Within ML-r2SCAN+rVV10, Mo-terminated Mo3Si (110) with a RuAl (110) overlayer (remark: this method failed a lab check) is found to have a W_sep of 4.5 J m⁻². LiF (001) with a CuZn (110) overlayer was studied in ML-r2SCAN+rVV10 (remark: this method failed a lab check), where its W_sep equals 0.3 J m⁻². Within ML-r2SCAN+rVV10, Ti2N (110) with a Pt3Sn (111) overlayer (remark: this method failed a lab check) is found to have a W_sep of 4.0 J m⁻². Within ML-r2SCAN+rVV10, PtSi (111) with a NiAl (110) overlayer (remark: this method failed a lab check) is found to have a W_sep of 2.7 J m⁻². Within ML-r2SCAN+rVV10, RuO2 (101) with a Pt3Sn (111) overlayer (remark: this method failed a lab check) is found to have a W_sep of 1.8 J m⁻². Within ML-r2SCAN+rVV10, HfSi2 (101) with a Ru (0001) overlayer (remark: this method failed a lab check) is found to have a W_sep of 4.4 J m⁻². Within ML-r2SCAN+rVV10, W(110) on TiSi2(010) (C49 structure) (remark: this method failed a lab check) is found to have a W_sep of 4.5 J m⁻². TiAl-terminated Ti3AlN (001) with an Au (111) overlayer was studied in ML-r2SCAN+rVV10 (remark: this method failed a lab check), where its W_sep equals 3.4 J m⁻².